About these data: all values are estimated by a machine-learned model of the named method and are neither calculated nor measured. Some random noise has been added.

Applied to F incorporated on the Ge sublattice neighboring Na incorporated on the Ge sublattice in zinc-blende Si0.5Ge0.5 (ordered mixed crystal), estimated HSE06 gives the complex binding energy (neutral pair from neutral constituents, energy released on pairing) as about 2.59 eV.
As for the (C_Ca–Moᵢ) defect complex in CaF₂ (Fm3̄m, cubic), the binding energy E_b (positive means attraction) for neutral pair from neutral constituents with estimated HSE06 comes out at 5.5 eV.
The estimated HSE06 functional places the binding energy of the complex (neutral defects, positive if bound) for B on Ge's site next to Sn on Ge's site in zinc-blende SiGe (F-43m, an ordered alloy) at 0.4 eV.
For the C_Si-Bᵢ associate in zinc-blende SiGe (F-43m, no. 216, compositionally ordered alloy), the E_b (energy released on pairing) for neutral pair from neutral constituents at the estimated HSE06 level of theory is 2.5 eV.
Q: What is the estimated HSE06 pairing energy for neutral pair from neutral constituents (energy cost of separating the pair) for a strontium atom occupying a silicon lattice site next to a vanadium atom occupying a silicon lattice site in zinc-blende SiGe (No. 216, ordered alloy phase)? A: about 1.38 eV.
The entry for S at an interstitial site at the interface of Si(110) with an overlayer of Zn (remark: an idealized interface) records the estimated r2SCAN minimum segregation energy (interface minus semiconductor interior, at the most favourable site) as -4.0 eV.
With estimated HSE06, the binding energy Eb for neutral defects (positive = bound) for a Ti–B defect pair (Ti(Be)–B(i)) in wurtzite BeO (P63mc) is about 0.0 eV.
When Sb on N's site next to vanadium on Si's site in beta-Si3N4 (P63/m) is treated with estimated HSE06, the complex binding energy (neutral defects, > 0 is attractive) is 1.3 eV.
When Pd(001) deposited over Al at a coverage of 3/4 ML on cubic perovskite-type SrMoO$_3$(110) (remark: this method has passed no lab check, and failed one on pairs that react) is treated with estimated r2SCAN+rVV10, the relaxed work of separation (impurity left on the energetically preferred surface) is 2.6 J/m².
For the binding energy (neutral defects, positive means attraction) for the W–H complex (WSi–HC) in 4H-SiC, the estimated HSE06 value is about 2.1 eV.
With exchange and correlation described by estimated HSE06, the pairing energy for neutral pair from neutral constituents (> 0 is attractive) for the complex formed by barium at the silicon position and vanadium at the silicon position in zinc-blende Si0.5Ge0.5 (F-43m, ordered mixed crystal) is 1.5 eV.
What does estimated HSE06 give for the binding energy (energy released on pairing) for neutral pair from neutral constituents of a defect pair of a zinc vacancy defect and antimony substituting for sulfur (Vac_Zn–Sb_S) in zinc blende ZnS (F-43m)? 1.65 eV.
For the Bi-Cl pair (Bi_O–Cl_i) in rutile stannic oxide (P4_2/mnm), estimated HSE06 gives the pair binding energy (isolated defects minus complex) for neutral pair from neutral constituents as 3.16 eV.
For In on Hf's site next to interstitial Mn in HfZrO4 (Pc, an ordered alloy), estimated HSE06 gives the binding energy (isolated defects minus complex) for neutral pair from neutral constituents as 5.46 eV.
Result for Bi on Sb's site next to interstitial Cr in zinc-blende GaSb (F-43m), estimated HSE06 level, binding energy (positive if they attract) (between neutral defects): about 0.4 eV.
Property: energy of segregation (dopant at the optimal interface site minus dopant in the semiconductor); system: interstitial B at an interface site in the PdCu$_3$/Si(111) stack (remark: an idealized interface); estimated r2SCAN value: -2.75 eV.
Modelling the Zn interstitial sitting between the PdSi film and the Ge(111) surface (remark: an idealized interface) with estimated r2SCAN, one finds that the dopant segregation energy is about -2.52 eV.
Within the estimated r2SCAN approximation, the segregation energy per atom (most stable interface position minus a position inside the semiconductor) for the ScGe (CrB type)/Si(001) interface with an extra Ru atom between lattice sites (remark: an idealized interface) takes the value -2.6 eV.
